Learned estimates of DFT results for real and hypothetical materials (not simulated directly)

| Crystal | Symmetry | Case | Method | Cutoff frequency for 90% of the phonon heat transport [cm-1] |
|---|---|---|---|---|
| BeSeO3 | P21/c | at 300 K | ML-r2SCAN | 194 |
| CaMg2CrN4 | Pmn2_1, orthorhombic | evaluated at temperature T = 300 K | ML-r2SCAN | 202 |
| Cs4Co3Br10 | P-1, triclinic | evaluated at temperature T = 300 K | ML-r2SCAN+U | 64.5 |
| Zn4PF5 | C2/m, monoclinic | evaluated at temperature T = 300 K | ML-r2SCAN | 184 |